{"compound": "CaGe4O9", "space_group": "C2", "method": "ML-r2SCAN meta-GGA", "εs": 11}
{"compound": "Er3Si5/GaP(001) contact", "method": "ML-r2SCAN meta-GGA", "specific interface energy γi [J/m2]": 0.0}
{"compound": "PbZr0.75Sn0.25O3/KTaO3 on NaTa0.25Nb0.75O3(001)", "method": "an ML model of a dielectric-dependent hybrid + SOC", "remark": "this method failed a lab check", "conduction band discontinuity ΔEc (positive if higher in KTaO3) [eV]": -0.3}
{"compound": "Y4AsOSe2", "space_group": "P2/m", "method": "ML-r2SCAN meta-GGA", "G [GPa]": 52}
{"compound": "Ca2NiP2", "space_group": "C2/m", "method": "ML-r2SCAN meta-GGA", "bulk modulus B [GPa]": 74}
{"compound": "junction between GaAs and InxGa1−xAs (x = 0.875) on GaAs0.75P0.25(001)", "method": "ML-HSE06 + SOC", "remark": "this method failed a lab check", "valence band discontinuity ΔEv (positive if higher in GaAs) [eV]": -0.3}
{"compound": "cubic VN(100)/orthorhombic MgB4(001) stack", "method": "ML-r2SCAN+rVV10", "remark": "this method failed a lab check", "work of separation per unit area [J/m2]": 2.1}
{"compound": "Y2Ga7Al", "space_group": "P-4m2", "method": "ML-r2SCAN meta-GGA", "bulk modulus B [GPa]": 78}